# A fitted model's guesses for possibly hypothetical materials (not simulated directly)

When TlZr3Sb8 [P3m1] is calculated with ML-r2SCAN, the longitudinal acoustic velocity is 3.51 km/s. We ran ML-r2SCAN+rVV10 on Ni7LaN3 [P3m1] and found that its longitudinal acoustic velocity is 5.59 km/s. We ran ML-r2SCAN on Er3Al3Zn13Ni3 [R-3] and found that its longitudinal acoustic velocity is 4.68 km/s. When SrNdIn [P-62m] is calculated with ML-r2SCAN, the longitudinal acoustic velocity is 3.37 km/s.